# ML estimates for materials that may not exist (not first-principles results)

Formula & Space group & Case & Functional & Valence band maximum below the vacuum level [eV] \\
\hline
potassium silver zirconium sulfide KAgZrS3 & Cmcm & (130) surface plane & ML-r2SCAN+rVV10 & 4.86 \\
bismuth indium oxide BiInO3 & Pnma & (111) surface plane & ML-r²SCAN & 5.61 \\
calcium indium phosphide Ca3In2P4 & C2/c & (22-1) surface plane & ML-r²SCAN & 4.28 \\
(20-1) Ra2Lu2ScAgO7 surface & Cm & - & ML-r²SCAN & 4.02 \\